Q: What does ML-r2SCAN+rVV10 give for a TiN(001)/O-terminated PtCoO2(0001) (delafossite type) stack (remark: this method failed a lab check)?
A: The W_sep is 2.96 J/m².

Task: estimate the ML-r2SCAN+rVV10 with HSE06 band edges result for a film of ZnSnF6(01-12) on BaTe2(101).
Answer: barrier height for holes going from ZnSnF6 to BaTe2 -5.69 eV

Q: What does ML-r2SCAN give for a neutral silicon vacancy (V_Si) in triclinic AlIn5LaPt2Si in P-1, #2 (under silicon-rich conditions)?
A: The energy of formation is 0.78 eV.

Q: What does ML-r2SCAN give for cubic tantalum metal(110) surface in I-43d, #220?
A: The surface energy γ is 2.61 J/m².